Approximate values from a learned model for possibly hypothetical materials

Calculations on the (0001) surface of Mg2HgO3 (R-3m) (from the bulk band edges) with ML-r2SCAN+rVV10 yield an E_vac − E_VBM of 5.46 eV. Calculations on the TlPbBr2Cl(010) surface (Cmcm) (from the bulk band edges) with ML-r2SCAN+rVV10 yield an E_vac − E_VBM of 6.12 eV. Calculations on the GaVO4(110) surface (C222_1) (from the bulk band edges) with ML-DFT-r2SCAN yield an E_vac − E_VBM of 8.88 eV. Calculations on the BeCO3(100) surface (P4_122) (from the bulk band edges) with ML-DFT-HSE06 yield an E_vac − E_VBM of 9.27 eV. With ML-r2SCAN+rVV10, we obtain for the Pd(SeO3)2(100) surface (P2_1/c) (from the bulk band edges) an E_vac − E_VBM of 8.49 eV. With ML-DFT-r2SCAN, we obtain for the Si3O4(001) surface (P4/nmm) (from the bulk band edges) an E_vac − E_VBM of 6.10 eV. Calculations on the Sc4C3(111) surface (I-43d) (from the bulk band edges) with ML-DFT-HSE06 yield an E_vac − E_VBM of 2.91 eV. With ML-DFT-r2SCAN, we obtain for the Rb8GeMo6O24(11-1) surface (C2/m) (from the bulk band edges) an E_vac − E_VBM of 6.20 eV. Calculations on the Sr2Al2O5(010) surface (Ima2) (from the bulk band edges) with ML-DFT-r2SCAN yield an E_vac − E_VBM of 5.85 eV. Calculations on the K2GeSe4(31-1) surface (C2/m) (from the bulk band edges) with ML-DFT-HSE06 yield an E_vac − E_VBM of 5.35 eV. With ML-DFT-HSE06, we obtain for the Ca3SiN3(01-12) surface (R-3) (from the bulk band edges) an E_vac − E_VBM of 2.93 eV. Calculations on the (110) surface of MgFeO(PO4) (P21/c) (from the bulk band edges) with ML-DFT-HSE06 yield an E_vac − E_VBM of 8.80 eV. With ML-DFT-r2SCAN, we obtain for the Zn3(AsO4)2(001) surface (C2/c) (from the bulk band edges) an E_vac − E_VBM of 8.13 eV. With ML-DFT-HSE06, we obtain for the Li2PuO4(211) surface (Pnma) (from the bulk band edges) an E_vac − E_VBM of 7.24 eV. Calculations on the (110) surface of Sr2CeZnS5 (Cmc21) (from the bulk band edges) with ML-DFT-HSE06 yield an E_vac − E_VBM of 6.03 eV. With ML-DFT-r2SCAN, we obtain for the La3AlO6(110) surface (Cmc2_1) (from the bulk band edges) an E_vac − E_VBM of 4.90 eV. With ML-DFT-r2SCAN, we obtain for the (221) surface of C15H9Br2NO3 (P-1) (from the bulk band edges) an E_vac − E_VBM of 5.81 eV. Calculations on the (101) surface of La3AlMoS7 (P21) (from the bulk band edges) with ML-DFT-HSE06 yield an E_vac − E_VBM of 4.92 eV. With ML-DFT-r2SCAN, we obtain for the RaLa2TiO6(111) surface (P2_1/c) (from the bulk band edges) an E_vac − E_VBM of 5.19 eV. Calculations on the LiLaSe2(0001) surface (R-3m) (from the bulk band edges) with ML-DFT-HSE06 yield an E_vac − E_VBM of 5.29 eV. Calculations on the CuAl4As3Te2(118) surface (I-4m2) (from the bulk band edges) with ML-DFT-HSE06 yield an E_vac − E_VBM of 5.31 eV. With ML-DFT-HSE06, we obtain for the CuBS2(001) surface (I-4c2) (from the bulk band edges) an E_vac − E_VBM of 5.88 eV. With ML-r2SCAN+U, we obtain for the RaHf3V8O24(01-1) surface (P-1) (from the bulk band edges) an E_vac − E_VBM of 5.89 eV. With ML-DFT-HSE06, we obtain for the Ca3Sb2(10-11) surface (P-3m1) (from the bulk band edges) an E_vac − E_VBM of 3.30 eV.